Estimates for ideal, clean interfaces

Task: estimate the ML-estimated r2SCAN+rVV10 result for Pnma PtSi(100) on top of P6/mmm MgB$_2$(10-10).
Answer: work of separation per unit area 3.4 J m-2

Q: What does ML-estimated r2SCAN+rVV10 give for P6$_3$/m Nb$_3$Se$_4$(10-10) on top of Fm-3m BaSe(100) (remark: this method failed a lab check: work of separation)?
A: The work of separation per unit area is 0.81 J m-2.